Zn3BeS4 (space group R3m) / ML-r2SCAN / Tr(κ_L)/3 of the isotopically pure material at 300 K (BTE, r2SCAN functional): 19.9 W m⁻¹ K⁻¹
Ru2TiSi (space group Fm-3m), 300 K / ML-r2SCAN / κ_L (isotopically pure): 40 W m⁻¹ K⁻¹
Cd3Ta6Si4O26 (space group P-62m), temperature: 300 / ML-r2SCAN / Tr(κ_L)/3 of the isotopically pure material at 300 K (BTE, r2SCAN functional): 1.67 W m⁻¹ K⁻¹
ZnIn2S4 (space group I-4) / ML-r2SCAN / Tr(κ_L)/3 of the isotopically pure material at 300 K (BTE, r2SCAN functional): 8.2 W m⁻¹ K⁻¹